Machine-learning estimates, not calculations

Within ML-HSE, the C_O-Be_Hf associate in baddeleyite-type hafnium oxide is found to have a binding energy (positive if they attract) (between neutral defects) of 6.41 eV.
Within ML-estimated HSE, the Zn_Al-N_O associate in theta-alumina in C2/m is found to have a binding energy (positive if they attract) (N_O(+3) + Zn_Al(+1) → N_O–Zn_Al(+4)) of 1.48 eV.